Cr3Ge on CdS(0001) was studied in ML-r2SCAN with HSE06 band edges (remark: this method failed a lab check), where its n-type barrier height equals -0.03 eV.